Rough figures, taken from calculations and perturbed at random.

In approximate DFT-r2SCAN, the rigid work of separation associated with a-ZrO2 with a Zr3In metal gate (remark: a learned potential made the glass) is 3.9 J m-2.
The approximate DFT-r2SCAN rigid work of separation for a-ZrO2 with a crystalline Ti metal gate (remark: a learned potential made the glass) is 5.2 J m-2.
The entry for the Mg(0001)–ZrS2 monolayer interface records the approximate r2SCAN+rVV10 unrelaxed W_sep as about 1.0 J m-2.
In this work, the unrelaxed W_sep for the Ir(110)–MoTe2 monolayer interface at the approximate r2SCAN+rVV10 level is 1.78 J m-2.
Approximate DFT-r2SCAN predicts the rigid work of separation for crystalline Hf3YN4 on amorphous Al2O3 (remark: a learned potential made the glass) to be 1.9 J m-2.
The approximate r2SCAN+rVV10 prediction for the unrelaxed W_sep of monolayer antimonene on TiC(100) is about 0.7 J m-2.
The approximate r2SCAN+rVV10 unrelaxed W_sep for monolayer Sb2Te3 on Os(10-10) (remark: the sheet didn't stay whole) is 3.60 J m-2.
For a-ZrO2 with a crystalline HfMoC2 metal gate (remark: a learned potential made the glass), approximate DFT-r2SCAN gives the rigid work of separation as about 1.7 J m-2.
The approximate DFT-r2SCAN prediction for the rigid work of separation of Hf3Pt on amorphous HfO2 (remark: a learned potential made the glass) is about 3.5 J m-2.
The unrelaxed W_sep for monolayer HfSe2 on Nb(110), according to approximate r2SCAN+rVV10, is 1.43 J m-2.
Approximate DFT-r2SCAN | a-Al2O3 with a crystalline NbN metal gate, with 7 O/nm² at the interface (remark: a learned potential made the glass) | rigid work of separation | 2.46 J m-2
Evaluating the unrelaxed W_sep for the NbSe2–Bi2Te3 monolayer interface with approximate r2SCAN+rVV10 gives 0.15 J m-2.
This section concerns a-HfSiO4 with a crystalline V3HfN4 metal gate (remark: a learned potential made the glass), whose rigid work of separation in approximate DFT-r2SCAN is 0.97 J m-2.
Q: What is the approximate DFT-r2SCAN rigid work of separation for a-HfO2 with a largely disordered Sr3Ti metal gate (remark: a learned potential made the glass)? A: about 3.12 J m-2.
Density functional theory with approximate r2SCAN+rVV10 puts the unrelaxed W_sep for the NbC(100)–WS2 monolayer interface at about 0.27 J m-2.
According to approximate DFT-r2SCAN, the rigid work of separation for a-HfO2 with an Os3Al metal gate (remark: a learned potential made the glass) equals about 2.27 J m-2.
Method: approximate DFT-r2SCAN; property: rigid work of separation; structure: a-ZrO2 with a Ta3Hf metal gate (remark: a learned potential made the glass); value: about 3.6 J m-2.
Turning to a-ZrO2 with a Sn3Y metal gate (remark: a learned potential made the glass), the approximate DFT-r2SCAN rigid work of separation amounts to about 1.62 J m-2.
